LaP5Y4 (I4/m, No. 87) by ML-r2SCAN meta-GGA → predicted electronic band gap 0.0 eV
MnW12Zn3 (P4/mmm) by ML-r2SCAN meta-GGA → predicted electronic band gap 0.0 eV
Ba5Cr4FeBi4O25 (C2/m) by ML-r²SCAN+U → predicted electronic band gap 0.5 eV
CrIr2NiTi2 (Cmcm, No. 63) by ML-r2SCAN meta-GGA → predicted electronic band gap 0.0 eV
Al7Cu23O46Pd (P2_1/c, No. 14) by ML-r²SCAN+U → predicted electronic band gap 0.3 eV
PdPt9Zn2 (P4/mmm, No. 123) by ML-r2SCAN meta-GGA → predicted electronic band gap 0.0 eV
Al6In6Mg12Sr10Zn3 (Amm2, No. 38) by ML-r2SCAN meta-GGA → predicted electronic band gap 0.0 eV
Ti2V5W (I4/mmm, No. 139) by ML-r2SCAN meta-GGA → predicted electronic band gap 0.0 eV
ordered HfMg0.5Zn1.5Ta3 (I4/mmm, No. 139) by ML-r2SCAN meta-GGA → predicted electronic band gap 0.0 eV
Co4Cr2Cs6O15 (Cmcm, No. 63) by ML-r2SCAN meta-GGA → predicted electronic band gap 1.2 eV
Ag23As7BS32Sb (Cm, No. 8) by ML-r²SCANh → predicted electronic band gap 1.5 eV
CsIO8P2 (C2/m, No. 12) by ML-r2SCAN meta-GGA → predicted electronic band gap 2.7 eV
C2SnY4Zn (P1, No. 1) by ML-r2SCAN meta-GGA → predicted electronic band gap 0.0 eV
Li8Mn3O15W4 (Cm, No. 8) by ML-r²SCAN+U → predicted electronic band gap 1.9 eV
Cu2FePdZn2Zr2 (P-4m2, No. 115) by ML-r2SCAN meta-GGA → predicted electronic band gap 0.0 eV
LaPSe (P2_1/c, No. 14) by ML-r2SCAN meta-GGA → predicted electronic band gap 0.5 eV
AcCsSe2 (R-3m, No. 166) by ML-r²SCAN+rVV10 → predicted electronic band gap 2.7 eV
Ir5As11O23 (P1) by ML-r²SCAN+rVV10 → predicted electronic band gap 1.5 eV
Cs5La6Pu (C2/m, No. 12) by ML-r²SCAN+rVV10 → predicted electronic band gap 0.0 eV
BC2GdMn2O2 (P4mm, No. 99) by ML-r2SCAN meta-GGA → predicted electronic band gap 0.0 eV
Mn2AuSe6 (Ccc2) by ML-r2SCAN meta-GGA → predicted electronic band gap 0.0 eV
As2Bi4Se3 (P-3m1, No. 164) by ML-r²SCAN+rVV10 → predicted electronic band gap 0.4 eV
Si3Cu5 (Cmmm) by ML-r2SCAN meta-GGA → predicted electronic band gap 0.0 eV
BaBi2Se4 (R-3m, No. 166) by ML-r2SCAN meta-GGA → predicted electronic band gap 1.0 eV
CrHf15O32 (P1) by ML-r2SCAN meta-GGA → predicted electronic band gap 1.2 eV
AlBi2NbO8 (C2/m, No. 12) by ML-r2SCAN meta-GGA → predicted electronic band gap 0.3 eV
Ag5Ga2Zn5 (R-3m, No. 166) by ML-r2SCAN meta-GGA → predicted electronic band gap 0.0 eV
AgCa4Cu (C2/c, No. 15) by ML-r2SCAN meta-GGA → predicted electronic band gap 0.0 eV
Lu2O5Sr2 (P-3m1, No. 164) by ML-r2SCAN meta-GGA → predicted electronic band gap 3.5 eV
AuBa2Sn3 (Fmmm, No. 69) by ML-r2SCAN meta-GGA → predicted electronic band gap 0.0 eV
K8O22RuTe3W2 (P-1, No. 2) by ML-r2SCAN meta-GGA → predicted electronic band gap 0.9 eV
MnN3P6Si19Zr15 (Pm-3m, No. 221) by ML-r2SCAN meta-GGA → predicted electronic band gap 0.0 eV